# Neural-network predictions for possibly hypothetical materials (not simulated directly)

ML-r2SCAN run on PdMgSi in Pnma finished: Debye temperature = 352 K
ML-r2SCAN run on MnCd3Te4 in I-42m finished: Debye temperature = 161 K